Q: What does ML-r2SCAN+rVV10 with HSE06 band edges give for an iron-on-dysprosium substitution in Dy2Se3 in No. 70 (in the growth that favours it most) (remark: further charges may be stable)?
A: The defect formation enthalpy with the Fermi energy at midgap is 1.12 eV.

Q: What does ML-r2SCAN+rVV10 with HSE06 band edges give for S vacancy in RbYS2 in P2 (in the growth that favours it most) (remark: further charges may be stable)?
A: The defect formation enthalpy with the Fermi energy at midgap is -0.20 eV.

Task: estimate the ML-r2SCAN with HSE06 band edges result for a calcium vacancy in Zn3CaS4 in No. 121 (in the growth that favours it most) (remark: further charges may be stable).
Answer: defect formation enthalpy with the Fermi energy at midgap 1.09 eV

Task: estimate the ML model of the study of a defect (r2SCAN, against HSE06's band edges) result for a magnesium-on-gallium substitution in BaGa2O4 in No. 14 (remark: further charges may be stable).
Answer: formation energy of the defect with the Fermi level at mid-gap, under growth conditions that favour it 0.86 eV

Task: estimate the ML-r2SCAN+rVV10 with HSE06 band edges result for S on Se's site in BiIn2Se4 in P4/nnc (in the growth that favours it most) (remark: further charges may be stable).
Answer: defect formation enthalpy with the Fermi energy at midgap 0.08 eV

Q: What does an ML model of the study of a defect (r2SCAN, against HSE06's band edges) give for interstitial Na in ScPO4 in I41/amd (remark: further charges may be stable)?
A: The formation energy of the defect with the Fermi level at mid-gap, under growth conditions that favour it is 2.26 eV.

Q: What does ML-r2SCAN+rVV10 with HSE06 band edges give for a nitrogen-on-arsenic substitution in Ba3Si2As4 in No. 15 (in the growth that favours it most) (remark: further charges may be stable)?
A: The defect formation enthalpy with the Fermi energy at midgap is 1.87 eV.

Task: estimate the ML-r2SCAN+rVV10 with HSE06 band edges result for Ge on Sb's site in KSrHgSb in F-43m (in the growth that favours it most) (remark: further charges may be stable).
Answer: defect formation enthalpy with the Fermi energy at midgap 0.47 eV

Q: What does ML-r2SCAN with HSE06 band edges give for a gallium vacancy in Ta3NbGa4O16 in No. 182 (in the growth that favours it most) (remark: further charges may be stable)?
A: The defect formation enthalpy with the Fermi energy at midgap is 2.56 eV.

Task: estimate the ML-r2SCAN+rVV10 with HSE06 band edges result for a magnesium self-interstitial in Mg2O3(SeO3)2 in No. 14 (in the growth that favours it most) (remark: further charges may be stable).
Answer: defect formation enthalpy with the Fermi energy at midgap 2.55 eV

Task: estimate the ML-r2SCAN with HSE06 band edges result for P on Be's site in BeSnP2 in I-42d (in the growth that favours it most) (remark: further charges may be stable).
Answer: defect formation enthalpy with the Fermi energy at midgap 1.95 eV

Task: estimate the ML-r2SCAN+rVV10 with HSE06 band edges result for Te vacancy in Na3VTe3S in R3m (in the growth that favours it most) (remark: further charges may be stable).
Answer: defect formation enthalpy with the Fermi energy at midgap 1.74 eV

Task: estimate the ML-r2SCAN with HSE06 band edges result for a magnesium-on-indium substitution in LiInMo3O8 in No. 156 (in the growth that favours it most) (remark: further charges may be stable).
Answer: defect formation enthalpy with the Fermi energy at midgap 0.34 eV

Q: What does ML-r2SCAN with HSE06 band edges give for a chlorine-on-oxygen substitution in Y2Si2O7 in No. 12 (in the growth that favours it most) (remark: further charges may be stable)?
A: The defect formation enthalpy with the Fermi energy at midgap is 1.25 eV.

Task: estimate the ML model of the study of a defect (r2SCAN+rVV10, against HSE06's band edges) result for a silicon vacancy in Si2O3 in No. 14 (remark: further charges may be stable).
Answer: formation energy of the defect with the Fermi level at mid-gap, under growth conditions that favour it 3.86 eV

Task: estimate the ML-r2SCAN with HSE06 band edges result for an oxygen-on-fluorine substitution in K2SnF6 in No. 164 (in the growth that favours it most) (remark: further charges may be stable).
Answer: defect formation enthalpy with the Fermi energy at midgap 1.92 eV